Surrogate-model predictions

P63/mmc Co(0001) on Im-3m Na(100) | ML-r2SCAN+rVV10 | separation work 1.33 J m⁻²
CaMg$_2$Bi$_2$(10$\bar{1}$1) [P$\bar{3}$m1]/LiF(100) [Fm$\bar{3}$m] | ML-r2SCAN+rVV10 | separation work 0.43 J m⁻²
Zr$_5$Si$_3$(0001) [P6$_3$/mcm]/PtSb(10$\bar{1}$1) [P6$_3$/mmc] | ML-r2SCAN+rVV10 | separation work 3.69 J m⁻²
Ni$_3$P(110) [I$\bar{4}$]/PtO$_2$(100) [Pnnm] | ML-r2SCAN+rVV10 (remark: this method failed a lab check: work of separation) | separation work 2.51 J m⁻²
P6/mmm HfB2(11-20) on C2/c NdNbO4(010) | ML-r2SCAN+rVV10 (remark: this method failed a lab check: work of separation) | separation work 1.83 J m⁻²
Pm-3m Sc3InN(110) on Pnma YScO3(100) | ML-r2SCAN+rVV10 (remark: this method failed a lab check: work of separation) | separation work 1.74 J m⁻²
TiAl(101)/Si$_3$N$_4$(10$\bar{1}$0) (β-silicon nitride structure) stack | ML-r2SCAN+rVV10 (remark: this method failed its lab check) | ideal work of separation (W$_{sep}$) 3.05 J m⁻²
PtSb(10$\bar{1}$0) [P6$_3$/mmc]/AgAlSe$_2$(110) [I$\bar{4}$2d] | ML-r2SCAN+rVV10 (remark: this method failed a lab check: work of separation) | separation work 0.8 J m⁻²